Machine-learning estimates, not calculations

hexagonal MgB2(0001)/cubic NiAl(111) / estimated r2SCAN+rVV10 / work per unit area to separate the interface into two free surfaces: 4.1 J m⁻²
rhombohedral Ni3Se2(01-12)/hexagonal Ti3Se4(11-20) / estimated r2SCAN+rVV10 / work per unit area to separate the interface into two free surfaces: 0.9 J m⁻²